TlCaCs6Br2Cl11 [R3] | ML-HSE | estimated VBM–CBM gap: 1.9 eV
HgCs3F5 [Pbca] | ML-HSE | estimated VBM–CBM gap: 4.6 eV
RuMnHfSi [F-43m] | ML-HSE | estimated VBM–CBM gap: 0.1 eV
HfAl2Ba3O8 [P-3m1] | ML-HSE | estimated VBM–CBM gap: 5.6 eV
ZnLa4LiO8 [P2_1] | ML-HSE | estimated VBM–CBM gap: 1.5 eV
Mo6Nb5PaS16 [R-3] | ML-HSE | estimated VBM–CBM gap: 0.7 eV
Au2CdSiS4 [P-4] | ML-DD-RSH-CAM with spin-orbit coupling | estimated VBM–CBM gap: 3.2 eV
Cu4Ca5S7 [P6_3/mmc] | ML-HSE | estimated VBM–CBM gap: 2.4 eV
SrMg2O3 [Pa-3] | ML-GW (G₀W₀@r2SCAN) | estimated VBM–CBM gap: 5.8 eV
Be4Ge2O7(OH)2 [Cmc21] | ML-HSE | estimated VBM–CBM gap: 6.2 eV
Pt6NaGe4 [P-6m2] | ML-HSE | estimated VBM–CBM gap: 0.0 eV
OsFeMn2N4 [P1] | ML-HSE | estimated VBM–CBM gap: 0.0 eV